Within ML-r2SCAN+rVV10, C₇H₁₄S₆ (space group C2) is found to have a hydrostatic bulk modulus of 11 GPa.
Ni₃Co₃RbO₈ (space group I-42d) was studied in ML-r2SCAN+U and HSE06, where its maximum thickness-shear-mode (TSM) coupling coefficient k² equals 0.4 %.
Within ML-r2SCAN, Mn2Co4Zn3 (space group P-3m1) is found to have a Drude plasma energy (maximum over directions) of 5.43 eV.
Al₂TeO₆ (space group Cm) was studied in ML-r2SCAN, where its transverse elastic wave velocity vt equals 4.60 km s⁻¹.
Within ML-r2SCAN, Tb2Ni2Al (space group Cmmm) is found to have a wavelength of the reflectance dip of 447 nm.
Within ML-r2SCAN+rVV10, BaMg2(CO3)2F2 (space group R-3m) is found to have a Debye velocity of 3.73 km s⁻¹.
NiZrGe (space group F-43m) was studied in ML-r2SCAN, where its transverse elastic wave velocity vt equals 3.46 km s⁻¹.
Within ML-r2SCAN shifted to the HSE06 gap, TlGaB₂O₆ (space group R-3) is found to have a RI at 589 nm of 1.97.